Estimated by a model fitted to DFT

With ML-estimated HSE06, we obtain for the 0 state of C atom at an interstitial site in ZrO2 (monoclinic) a diffusion barrier of 2.15 eV. Calculations on Be in place of one Hf atom next to Fe in place of one Hf atom in monoclinic HfO2 (space group P21/c) with ML-predicted HSE06 (remark: shallow levels aren't counted) yield a +1/0 ionization level above the VBM of 0.69 eV.